Estimates, from a fitted model

Columns: ML-estimated out-of-plane lattice constant [Å]; ML-estimated volume per atom [Å³]; ML-estimated heat of formation [eV/atom]
YGa1.1Ni3.9 (P6/mmm) = 5.18 14.2 -0.49
GaHMgSi (P3m1) = 5.05 16.2 -0.10
cesium chromium aluminum fluoride CsCr0.97Al0.03F4 (P-62m) = 6.81 17.3 -3.11
vanadium iridium oxide VIrO4 (P4_2/mnm) = 4.331 10.3 -1.64
BrC2O (P4_32_12) = 7.91 18.5 -0.15
Li2S4SiSr (I-42m) = 7.51 20 -1.60
Te0.6B0.4 (P3121) = 9.93 25 0.06
Al3Ga2SiTm3 (P-62m) = 3.821 19.5 -0.66
Ag3C6KMnO6 (P312) = 8.41 15.4 -0.72
Ag0.928Na2.07Gd0.97Y0.03Cl6 (R-3) = 15.47 25 -2.02
holmium telluride HoTe2 (P6_3/mmc) = 8.79 28 -1.29
CsTlSe2 (P-31m) = 7.17 35 -0.76
Tb-Ni-Al compound TbNi3Al2 (P6/mmm) = 3.992 15.1 -0.60
B2LuRh3 (P6/mmm) = 2.884 12.8 -0.73
calcium tantalum niobium oxide CaTa3.65Nb0.35O11 (P6_322) = 11.94 12.8 -3.19
N2Na2Te (I4/mmm) = 9.27 18.3 -0.18
Al2Ce2I (P63/mmc) = 13.40 28 -0.90
lithium potassium yttrium selenide Li0.95K0.05YSe2 (R-3m) = 19.76 23 -1.94
YZrAs (I4/mmm) = 14.57 22 -1.18
As2GeNbO9 (P4/ncc) = 10.86 13.6 -1.88
Er-Fe-In compound Er12Fe3.23In1.77 (I4/mmm) = 9.29 25 -0.26
Ti0.5Ge0.5O2 (P4_2/mnm) = 4.458 9.8 -2.61
strontium copper dysprosium oxide Sr3Cu3Dy4O12 (I4/mcm) = 9.15 13.2 -2.89
AsCs7O24S6 (R-3) = 11.95 19.0 -1.89